| formula | symmetry | functional | compression modulus [GPa] |
|---|---|---|---|
| BaSrPtZn | R3m | ML-r2SCAN+rVV10 | 24.7 |
| YMnGa2Fe4Pd13 | R-3 | ML-r2SCAN | 156 |
| Cu8RhAl2 | C2/m | ML-r2SCAN | 162 |
| Al2GaFe3H15 | Pmmm | ML-r2SCAN+U | 77 |
| ScV2Zn3 | P4/mmm | ML-r2SCAN | 100 |
| GdCr2BiH4O8 | P1 | ML-r2SCAN+rVV10 | 87 |
| Sr5Si4 | C2/m | ML-r2SCAN | 38.5 |
| RhPdAl | P4/nmm | ML-r2SCAN | 191 |
| FeNb2O7 | R3 | ML-r2SCAN+U | 94 |
| In2Ti3S5 | P-6m2 | ML-r2SCAN+rVV10 | 60 |
| TiY2 | P-3m1 | ML-r2SCAN+rVV10 | 50.2 |
| Fe2CoNi12Te3Pd13 | P1 | ML-r2SCAN | 157 |
| Rb2Ce2S5 | P6422 | ML-r2SCAN+rVV10 | 38.5 |
| Ba3ZnB3 | Imm2 | ML-r2SCAN | 20.1 |
| Os3Ge | P4/mmm | ML-r2SCAN | 317 |
| Hf3GeN | Cmcm | ML-r2SCAN+rVV10 | 184 |